ML-r2SCAN predicts that Sr24TaV15O64 (R3m) has an estimated band gap of 4.06 eV.

ML-r2SCAN predicts that Fe4 P12 Tb1(20-1) surface (C2/m, #12) has a work function of 4.73 eV.

ML-r2SCAN+rVV10 with HSE06 band edges gives the hcp Er(0001)/rhombohedral CaCO$_3$(0001) interface (remark: this method failed a lab check; 4f levels left out) an electron barrier of 1.75 eV.

ML-HSE06 predicts that Cl6 Cs4 Sr1 (R-3c, #167) has an estimated band gap of 6.38 eV.

ML-r2SCAN gives amorphous Si80La20 oxynitride with 23% N (remark: a learned potential made the glass) a formation energy of -2.59 eV/atom.

ML-r2SCAN+rVV10 predicts that Al5 Ge1 Sb3 Se1(011) surface (C222$_1$, #20) has an ionization energy of 5.07 eV.

ML-r2SCAN+rVV10 predicts that Pa2In5Pb2BrCl18 (P-1) has an estimated band gap of 1.34 eV.

ML-r2SCAN+rVV10 predicts that non-crystalline Ge–As–Sb–Se (20 at.% Ge, 8 at.% As, 14 at.% Sb and 58 at.% Se) (remark: a learned potential made the glass) has a density of 4.64 g/cm³.